Estimated by a model fitted to DFT

polar orthorhombic HfO2, Mg substituting for Hf and an extra O atom between lattice sites side by side
functional: ML-estimated HSE06
remark: shallow levels aren't counted
+1/0 level below the conduction band minimum: 5.13 eV

zinc-blende Si0.5Ge0.5, F replacing Ge complexed with vanadium replacing Ge, alloy with ordered site occupancy
functional: ML-HSE06
remark: shallow levels aren't counted
E_CBM - E(+2/0): 0.63 eV